# A fitted model's guesses for real and hypothetical materials

Within ML-HSE, interstitial O in Cu3Ga2IrO6 (P63/mcm) (remark: further charges may be stable) is found to have a transition level above valence band (+1/0) of 0.60 eV. An Y substitutional on Cd in cadmium selenide (CdSe) (P63mc, #186) was studied in ML-DD-RSH-CAM (remark: further charges may be stable), where its transition level above valence band (+1/0) equals 2.12 eV. A Nb antisite on the Sc site in Ba2ScNbO6 (P21/c, #14) was studied in ML-HSE (remark: further charges may be stable), where its transition level above valence band (+1/0) equals 3.94 eV. P on Zn's site in ZnP2O4 (P21/c) was studied in ML-DD-RSH-CAM (remark: further charges may be stable), where its transition level above valence band (+1/0) equals 4.15 eV. A S substitutional on F in BaGaF5 (P212121, #19) was studied in ML-HSE (remark: further charges may be stable), where its transition level above valence band (+1/0) equals 3.63 eV. Within ML-HSE, a Ni substitutional on Sn in Li2SnSe3 (Imm2, #44) (remark: further charges may be stable) is found to have a transition level above valence band (+1/0) of 0.01 eV. An Ir substitutional on Te in BaGeTeO6 (P-6c2, #188) was studied in ML-r²SCAN with HSE06 band edges (remark: further charges may be stable), where its transition level above valence band (+1/0) equals 0.97 eV. Within ML-r²SCAN with HSE06 band edges, Sc vacancy in Sc6TeO12 (R-3) (remark: further charges may be stable) is found to have a transition level above valence band (+1/0) of 1.55 eV. An O vacancy defect in zirconium germanate (ZrGeO4) (I4/mcm, #140) was studied in ML-HSE (remark: further charges may be stable), where its transition level above valence band (+1/0) equals 2.55 eV. Within ML-r²SCAN with HSE06 band edges, a Sr substitutional on Ag in silver aluminum sulfide (AgAlS2) (I-42d, #122) (remark: further charges may be stable) is found to have a transition level above valence band (+1/0) of 3.12 eV. As vacancy in Ga8SbAs7 (C2) was studied in ML-DD-RSH-CAM (remark: further charges may be stable), where its transition level above valence band (+1/0) equals 0.73 eV. A S interstitial in bismuth sulfochloride (BiSCl) (P4/nmm, #129) was studied in ML-HSE (remark: further charges may be stable), where its transition level above valence band (+1/0) equals 0.95 eV.